A fitted model's guesses for materials that may not exist (not simulated directly).

rhombohedral SrAl₂O₇B₂ (R32, rhombohedral), substitutional F impurity at the O site | ML-r2SCAN with HSE06 band edges (remark: further charges may be stable) | (+/0) charge transition level above the VBM 4.98 eV